monolayer MoTe2 on a Pt3Sn(111) electrode / ML-r2SCAN+rVV10 with HSE06 band edges (remark: this method failed a lab check) / electron barrier: 0.67 eV
monolayer BiOCl on a Tl(0001) electrode / ML-r2SCAN+rVV10 with HSE06 band edges (remark: this method failed a lab check) / electron barrier: -0.42 eV
monolayer ZrNCl on a Td-WTe2 electrode / ML-r2SCAN+rVV10 with HSE06 band edges (remark: this method failed a lab check) / electron barrier: 0.21 eV
monolayer Bi2Te3 on a TaSe2 electrode / ML-r2SCAN+rVV10 with HSE06 band edges (remark: this method failed a lab check) / electron barrier: 0.32 eV